Surrogate-model predictions

{"compound": "alpha-Al2O3", "space_group": "R-3c", "system": "complex of substitutional indium on the aluminum sublattice and lithium substituting for aluminum", "method": "ML-predicted HSE06", "remark": "shallow levels aren't counted", "ε(-1/-2) − E_V [eV]": 1.58}
{"compound": "InGaZnO4", "space_group": "P2/m", "system": "Zr in place of one Ga atom next to a Mn interstitial, an ordered alloy", "method": "estimated HSE06", "binding energy (positive if they attract) (Zr_Ga(+1) + Mn_i(+1) → Zr_Ga–Mn_i(+2)) [eV]": -0.18}
{"compound": "HfO2", "space_group": "Pca21", "system": "Ta replacing a Hf atom beside a Na atom occupying a Hf site", "method": "estimated HSE06", "neutral-state association energy [eV]": 4.15}
{"compound": "ZrSiO4", "space_group": "I41/amd", "system": "diffusing Sn interstitials [+2], zircon-type", "method": "surrogate r2SCAN", "long-range migration barrier [eV]": 0.52}
{"compound": "zinc-blende SiGe", "space_group": "F-43m", "system": "Au atom occupying a Ge site paired with an extra, interstitial Cr atom, an ordered alloy", "method": "ML-estimated HSE06", "remark": "shallow levels aren't counted", "ε(0/-1) above the valence band maximum [eV]": 0.8}
{"compound": "4H-SiC", "system": "Fe at a site normally held by C in the first coordination shell of As at a site normally held by Si", "method": "ML-HSE06", "remark": "shallow levels aren't counted", "transition level above valence band (+3/+2) [eV]": 0.15}
{"compound": "wurtzite BeO", "system": "Zr occupying one Be site directly beside substitutional Fe on the Be site", "method": "ML-predicted HSE06", "fixed-charge binding energy (q = +2) [eV]": 0.33}
{"compound": "diamond cubic Si", "system": "N at an interstitial site adjacent to the Au_Si substitutional defect", "method": "estimated HSE06", "binding energy of the complex formed via Au_Si(0) + N_i(+1) → Au_Si–N_i(+1) [eV]": 1.1}
{"compound": "sphalerite ZnSe", "system": "vacancy of Zn next to interstitial Fe", "method": "surrogate HSE06", "remark": "shallow levels aren't counted", "0/-1 charge-state transition energy above the VBM [eV]": 1.25}
{"compound": "β-Ga2O3", "system": "single C interstitial and Zn occupying one Ga site on neighbouring sites", "method": "surrogate HSE06", "stabilization energy of the pair in Zn_Ga(-1) + C_i(+2) → Zn_Ga–C_i(+1) [eV]": 1.34}
{"compound": "rutile GeO2", "space_group": "P42/mnm", "system": "Ga substituting for O and Cl at a site normally held by O on neighbouring sites", "method": "ML-predicted HSE06", "remark": "shallow levels aren't counted", "+6/+4 charge-state transition energy above the VBM [eV]": 0.68}
{"compound": "wurtzite GaN", "system": "Fe on Ga's site next to interstitial Cr", "method": "ML-predicted HSE06", "charge-conserving binding energy for Fe_Ga(-1) + Cr_i(+1) → Fe_Ga–Cr_i(0) [eV]": 1.51}
{"compound": "Cu2O", "space_group": "Pn-3m", "system": "Cr migration by the interstitial mechanism, cuprite, charge +3", "method": "ML-r2SCAN", "hopping barrier for long-range diffusion [eV]": 0.88}
{"compound": "hexagonal La2O3", "system": "complex of Cl at an interstitial site and one Cl atom in an interstitial position at nearest-neighbour separation", "method": "ML-HSE06", "binding energy when E_F lies at the conduction band's bottom [eV]": 0.37}
{"compound": "α-quartz SiO2", "system": "complex of a Ca_Si substitution and interstitial oxygen", "method": "ML-predicted HSE06", "remark": "shallow levels aren't counted", "thermodynamic charge transition level (0/-1) from the valence band [eV]": 2.66}
{"compound": "wurtzite AlN", "system": "1NN complex of an interstitial Li atom with N at an interstitial site", "method": "ML-HSE06", "remark": "shallow levels aren't counted", "E_C − ε(+2/+1) [eV]": 4.37}
{"compound": "B4 ZnO", "system": "nitrogen replacing an oxygen atom paired with sulfur on the oxygen site", "method": "ML-predicted HSE06", "binding energy (positive if they attract) (N_O(+3) + S_O(0) → N_O–S_O(+3)) [eV]": 0.7}
{"compound": "zinc-blende GaAs", "system": "As_Ga-Li_i pair", "method": "ML-predicted HSE06", "binding energy with pair and constituents neutral [eV]": 0.32}
{"compound": "HfZrO4", "space_group": "Pc", "system": "Se_O-V_O pair, an ordered alloy", "method": "ML-estimated HSE06", "Fermi-level-dependent binding energy at the host's own trapped hole's level [eV]": -0.98}
{"compound": "baddeleyite (ZrO2)", "system": "C replacing an O atom paired with O on the Zr site", "method": "ML-estimated HSE06", "remark": "shallow levels aren't counted", "+1/0 ionization level above the VBM [eV]": 3.27}
{"compound": "bulk 2H-WSe2", "system": "C in place of one Se atom paired with a Ta atom occupying a W site", "method": "ML-predicted HSE06", "remark": "shallow levels aren't counted", "-1/-2 ionization level above the VBM [eV]": 1.09}
{"compound": "TiO2", "space_group": "P42/mnm", "system": "F_O with a neighbouring V_O in the +1 charge state, rutile", "method": "estimated HSE06", "diffusion barrier [eV]": 2.13}
{"compound": "rock-salt MgO", "system": "nearest-neighbour pair of one Sn atom in place of a host Mg atom and the Cr interstitial", "method": "surrogate HSE06", "binding energy of the +2 complex [eV]": 0.21}
{"compound": "garnet Y3Al5O12", "system": "Fe in interstitial configuration [0]", "method": "ML-r2SCAN", "migration enthalpy [eV]": 0.51}
{"compound": "zinc-blende GaP", "system": "complex of carbon at a phosphorus site and substitutional tungsten on the gallium sublattice", "method": "ML-estimated HSE06", "charge-conserving binding energy for C_P(-1) + W_Ga(+1) → C_P–W_Ga(0) [eV]": 0.62}
{"compound": "bixbyite Y2O3", "system": "Ca replacing an Y atom next to In at an Y site", "method": "ML-HSE06", "binding energy (Fermi level at the conduction band's bottom) [eV]": -0.42}
{"compound": "orthorhombic Si2N2O", "system": "Ga replacing a N atom paired with Ga on the O site", "method": "ML-estimated HSE06", "remark": "shallow levels aren't counted", "transition level below conduction band (0/-1) [eV]": 3.13}
{"compound": "AlAs", "space_group": "F-43m", "system": "nickel migration by the interstitial mechanism, zinc-blende, charge +2", "method": "surrogate HSE06", "energy barrier for diffusion (excluding formation) [eV]": 0.83}
{"compound": "alpha-CaF2", "system": "P_Ca-Zr_Ca pair", "method": "ML-HSE06", "energy released by the reaction P_Ca(-3) + Zr_Ca(0) → P_Ca–Zr_Ca(-3) [eV]": 1.72}
{"compound": "diamond", "system": "C-site Ru with an adjacent C vacancy with charge -2", "method": "surrogate r2SCAN", "migration barrier [eV]": 7.91}
{"compound": "zinc-blende ZnTe", "system": "Mn atom at an interstitial site in charge state +1", "method": "ML-estimated HSE06", "activation energy for migration [eV]": 0.49}
{"compound": "beta-Si3N4", "system": "one Y atom in place of a host Si atom and the Ga_N substitutional defect side by side", "method": "surrogate HSE06", "remark": "shallow levels aren't counted", "transition level above valence band (-1/-2) [eV]": 4.65}